| Crystal | Space group | Method | Mean electron mass [electron masses] |
|---|---|---|---|
| VSiGeAsO8 | No. 109 | ML-r²SCAN+U | 2.6 |
| Cs2HCr(CN)6 | No. 14 | ML-r2SCAN | 11 |
| CsAsTe2 | No. 15 | ML-r²SCAN+rVV10 | 0.6 |
| Ca4B6O13 | No. 217 | ML-r2SCAN | 0.7 |
| RaSb2F12 | C2 | ML-r²SCAN+rVV10 | 0.8 |
| BaMo4O8(SbO4)2 | No. 121 | ML-r²SCAN+U | 5 |
| Li2ZrF6 | P-31m | ML-r2SCAN | 14 |
| Ca2MnO3 | No. 71 | ML-r²SCAN+U | 0.5 |
| CaMgAlPN4 | P31 | ML-r2SCAN | 0.6 |
| Tl3GeTe3 | No. 148 | ML-r²SCAN+rVV10 | 0.4 |
| Tl2MoOF5 | I4mm | ML-r²SCAN+U | 4 |
| Ra3Ge2B6O16 | No. 2 | ML-r2SCAN | 0.6 |
| KRb3Zr2O6 | No. 2 | ML-r2SCAN | 0.5 |
| (C4H6Al2N2)(C2H2Al4)·2H2O | P-1 | ML-r²SCAN+rVV10 | 1.1 |
| Li4Ca2ThAs4 | No. 71 | ML-r2SCAN | 0.4 |
| Al3Tl2InGeSe2S6 | No. 4 | ML-r2SCAN | 0.8 |
| RbNaSi3SnAs6Se18 | No. 15 | ML-r²SCAN+rVV10 | 0.6 |
| AgYGe2O6 | No. 15 | ML-r2SCAN | 0.4 |
| HgGaSCl | No. 156 | ML-r²SCAN+rVV10 | 0.26 |
| TbCl2F | No. 15 | ML-r2SCAN | 1.9 |
| Ca2Hf7SiGe3O24 | Cc | ML-r2SCAN | 1.4 |
| Fr5CuO2Te | No. 123 | ML-r²SCAN+rVV10 | 0.5 |
| Ba7Sr6Si14P10N36 | P-1 | ML-r²SCAN+rVV10 | 1.8 |
| CaGdCuTe3 | No. 63 | ML-r²SCAN+rVV10 | 0.7 |